Surrogate-model predictions for real and hypothetical materials (not simulated directly).

With ML-r²SCAN, we obtain for the neutral selenium vacancy (V$_{Se}$) in Mg$_{16}$SiGe$_7$Te$_{16}$Se$_{16}$ (Ama2) (Se-rich limit) a formation energy of 2.05 eV.

With an ML model of a dielectric-dependent hybrid with spin–orbit coupling, we obtain for the PbTi$_{0.5}$Hf$_{0.5}$O$_3$–YIn$_{0.75}$Al$_{0.25}$O$_3$ heterointerface (substrate: SrTiO$_3$(001)) (remark: this method failed a lab check) a conduction band offset of the second layer with respect to the first layer of 1.38 eV.

Calculations on the V-Ru-Ga compound V$_4$Ru$_5$Ga (P4/mmm) with ML-r²SCAN yield a bulk modulus B$_0$ of 250 GPa.

Calculations on Si$_2$N$_2$O(110) with an Ag(100) overlayer with ML-r2SCAN+rVV10 with HSE06 band edges (remark: this method failed a lab check) yield a Schottky barrier Φ$_n$ of 4.23 eV.